Estimated by a model fitted to DFT

Nb(111) (Im-3m)/CdTe(111)B (F-43m) by surrogate r2SCAN+rVV10 (remark: this method failed a lab check: work of separation) -> ideal work of separation (W_sep) 2.44 J/m^2
Pn-3m Cu2O(110) on F-43m AlSb(110) by surrogate r2SCAN+rVV10 -> ideal work of separation (W_sep) 1.59 J/m^2
CoSn(20-21) (P6/mmm)/CuTe(001) (Pmmn) by surrogate r2SCAN+rVV10 -> ideal work of separation (W_sep) 0.73 J/m^2
KYS2(0001) (R-3m)/Ag2O3(110) (Fdd2) by surrogate r2SCAN+rVV10 -> ideal work of separation (W_sep) 0.9 J/m^2
CoSi2(111) (Fm-3m)/Sr2TiO4(001) (I4/mmm) by surrogate r2SCAN+rVV10 (remark: this method failed a lab check: work of separation) -> ideal work of separation (W_sep) 1.1 J/m^2
ZrMo2(100) (Fd-3m)/LaNi2(100) (Fd-3m) by surrogate r2SCAN+rVV10 -> ideal work of separation (W_sep) 4.24 J/m^2
HfRu(110) (Pm-3m)/Pd2B(110) (Pnnm) by surrogate r2SCAN+rVV10 -> ideal work of separation (W_sep) 3.6 J/m^2
Cu2ZnSnS4(100) (I-4)/MgSc2S4(100) (Fd-3m) by surrogate r2SCAN+rVV10 -> ideal work of separation (W_sep) 1.13 J/m^2
Si3N4(11-20) (P6_3/m)/BaSiO3(001) (P2_12_12_1) by surrogate r2SCAN+rVV10 -> ideal work of separation (W_sep) 2.23 J/m^2
R-3m PtTe(0001) on I4/mmm Ba2ZrS4(001) by surrogate r2SCAN+rVV10 (remark: this method failed a lab check: work of separation) -> ideal work of separation (W_sep) 0.44 J/m^2
Ca(111) bonded to Sr-terminated SrHfO3(101) (orthorhombic perovskite structure) by surrogate r2SCAN+rVV10 (remark: this method failed a lab check: a work of adhesion's change between two substrates) -> separation work 0.98 J/m^2
Ti5Si3(10-10) (P6_3/mcm)/ZrN(100) (Fm-3m) by surrogate r2SCAN+rVV10 -> ideal work of separation (W_sep) 2.61 J/m^2
MgB2(10-11) (P6/mmm)/HoTe(100) (Fm-3m) by surrogate r2SCAN+rVV10 -> ideal work of separation (W_sep) 1.33 J/m^2